Properties predicted by machine learning for materials that may not exist

According to ML-r2SCAN on a learned potential's paths, interstitial barium diffusion in BaO4W [#88] (ion charge: 2, path: the easiest) has a migration energy barrier of 0.20 eV. According to ML-r2SCAN on a learned potential's paths, vanadium vacancy migration in CrV2W2 [#12] (path: the easiest) has a migration energy barrier of 1.17 eV. At the ML-HSE06 on a learned potential's paths level, magnesium vacancy migration in CdMg5S10Th2 [#160] (ion charge: 2, path: the easiest) shows a migration energy barrier of 0.89 eV. According to ML-r2SCAN on a learned potential's paths, Al migration by the vacancy mechanism in TaAl12 [Im-3] (path: the easiest) has a migration energy barrier of 0.62 eV. According to ML-HSE06 on a learned potential's paths, Pb migration by the interstitial mechanism in Pb4ZrSn3O12 [I4mm] (charge: 2, path: the easiest) has a migration energy barrier of 0.19 eV. According to ML-r2SCAN on a learned potential's paths, nickel vacancy migration in Cu6NiZn [#123] (path: the easiest) has a migration energy barrier of 1.32 eV. According to ML-HSE06 on a learned potential's paths, O migration by the vacancy mechanism in RaTa2O6 [Pbam] (charge: -2, path: the easiest) has a migration energy barrier of 0.61 eV. According to ML-r2SCAN+rVV10 on a learned potential's paths, Te migration by the vacancy mechanism in Pt3Te4 [R-3m] (path: the easiest) has a migration energy barrier of 1.68 eV. According to ML-r2SCAN+rVV10 on a learned potential's paths, magnesium vacancy migration in HgMgTe2 [#115] (ion charge: 2, path: the easiest) has a migration energy barrier of 0.87 eV. At the ML-r2SCAN on a learned potential's paths level, Sr migration by the vacancy mechanism in Sr2SiSeS3 [P21] (charge: 2, path: the easiest) shows a migration energy barrier of 0.87 eV. According to ML-HSE06 on a learned potential's paths, cadmium vacancy migration in Cd2Se4Sn [#91] (ion charge: 2, path: the easiest) has a migration energy barrier of 0.61 eV. According to ML-r2SCAN on a learned potential's paths, silver vacancy migration in Ag2K2Se4Ti [#70] (ion charge: 1, path: the easiest) has a migration energy barrier of 0.63 eV. According to ML-r2SCAN on a learned potential's paths, interstitial sulfur diffusion in HfS8Ti4 [#212] (path: the easiest) has a migration energy barrier of 0.44 eV. According to ML-r2SCAN on a learned potential's paths, interstitial lanthanum diffusion in AgIrLa2 [#11] (path: the easiest) has a migration energy barrier of 0.48 eV. According to ML-HSE06 on a learned potential's paths, In migration by the vacancy mechanism in GaIn3P4 [P-43m] (charge: 3, path: the easiest) has a migration energy barrier of 1.71 eV. According to ML-r2SCAN on a learned potential's paths, interstitial fluorine diffusion in F2Mn2OS2Sr2 [#139] (ion charge: -1, path: the easiest) has a migration energy barrier of 0.28 eV.